Output of a DFT surrogate for possibly hypothetical materials.

Q: What does ML-r²SCAN+rVV10 give for a (110)-oriented surface of BaWO4 (I4_1/amd)?
A: The surface energy is 0.53 J/m².

Task: estimate the ML-r²SCAN result for a (100)-oriented surface of PtZrN2 (I4_1/amd).
Answer: surface energy 1.03 J/m²

Task: estimate the ML-r²SCAN result for a (0001)-oriented surface of LuSeF (R-3m).
Answer: surface energy 0.27 J/m²

Task: estimate the ML-r²SCAN+rVV10 result for the (111) surface of Zr3InN (Pm-3m).
Answer: surface energy 1.83 J/m²

Task: estimate the ML-r²SCAN+rVV10 result for a (110)-oriented surface of Sc5Bi4Se9 (I4/mmm).
Answer: surface energy 0.48 J/m²

Q: What does ML-r²SCAN give for a (110)-oriented surface of CsSm2CuSe4 (Cmcm)?
A: The surface energy is 0.50 J/m².

Task: estimate the ML-r²SCAN result for the (11-21) surface of MgFe7 (P-6m2).
Answer: surface energy 1.98 J/m²

Task: estimate the ML-r²SCAN+rVV10 result for a (001)-oriented surface of ZnBe2Te3 (P4_2/mnm).
Answer: surface energy 0.52 J/m²